## Fe3Ge2O8(010) surface (P21/c, #14), from the bulk band edges
ML-r2SCAN+U results
ionization potential: 6.07 eV

## Ca9O9HF (P1, #1)
ML-HSE06+D3 results
formation energy per atom: -3.02 eV per atom

## interface between TaB2 and Cd2SeTe(110)
ML-r²SCAN results
γ_int: 1.28 J m⁻²

## LiCu3TiTe4 (lithium copper titanium telluride) (P-43m, #215)
ML-r²SCAN results
high-frequency dielectric constant ε_∞: 8.4

## BBeSi (P63/mmc, #194)
ML-PBEsol results
ρ(300 K): 7.0 micro-ohm cm

## ZrTa2O6(O2) (F222)
ML-r²SCAN results
compression modulus: 177 GPa

## glassy Ga0.57Y0.22Ti0.21O1.605
an ML model of a learned potential results
density: 4.58 g cm⁻³

## Hf5Ga3 on GaSb(001)
ML-r2SCAN with HSE06 band edges results
remark: this method failed a lab check
electron injection barrier: 0.42 eV

## Ca3Ni2Sn2P4 (P-3m1)
ML-HSE06 results
predicted E_g: 0.00 eV

## Cs4Zr2Se3S3 (P212121), at 300 K
ML-r2SCAN+rVV10 results
κ_L (isotopically pure): 0.304 W/mK

## Zn2Sc3Mg2H3S7(1-20) surface (P-1, #2)
ML-r²SCAN results
ionization potential: 6.04 eV

## amorphous Sr31Ga30In29Sn10 oxide
ML-r2SCAN+rVV10 results
remark: a learned potential made the glass
Young modulus: 83 GPa

## ZnGeAsP (Cc), Ga on Ge's site
ML-DD-RSH-CAM results
remark: further charges may be stable
transition level ε(0/−) measured from the VBM: 0.00 eV

## monolayer PdSe2 on PdBi2
ML-r2SCAN+rVV10 results
unrelaxed work of separation W_sep: 0.44 J m⁻²

## tetragonal La2O2Te(103) with a hexagonal Cr2AlC(10-10) overlayer
ML-r2SCAN+rVV10 results
remark: this method failed a lab check
W_sep: 0.99 J m⁻²

## In0.8125Ga0.1875As0.1875P0.8125/GaAs0.8125Sb0.1875 on InP(110)
ML-HSE06 with spin–orbit coupling results
remark: this method failed a lab check
VBO (first layer − the second layer): -0.58 eV